Surrogate-model predictions for materials that may not exist (not calculations):

Task: estimate the ML-DFT (r2SCAN) result for tetragonal Y₄AgSbRh₇Au₃ [P4/mmm, No. 123].
Answer: shear modulus 54 GPa

Q: What does ML-hybrid DFT (HSE06) give for K2NaFeP2 [C2/m]?
A: The electronic permittivity is 6.02.